Approximate values from a learned model for materials that may not exist (not calculations)

With ML-r2SCAN, we obtain for CdLuRbSe3 (Cmcm) an ε_∞ (r2SCAN) of 5.16.
With ML-r2SCAN+rVV10, we obtain for amorphous indium calcium hafnium gallium oxide (In0.42Ca0.42Hf0.09Ga0.07O1.335) (remark: a learned potential made the glass) a ΔE_form of -2.53 eV per atom.
With ML-r2SCAN, we obtain for BiULi5SrO14 (I4mm) an enthalpy of formation of -1.79 eV per atom.
With ML-r2SCAN+U, we obtain for HgTl2F6 (Fm-3m) an enthalpy of formation of -1.81 eV per atom.